Surrogate-model predictions

[ML-r²SCAN+rVV10] film of rhombohedral Y2C(0001) on NiAs-type RhTe(10-11): ideal work of separation = 2.8 J/m^2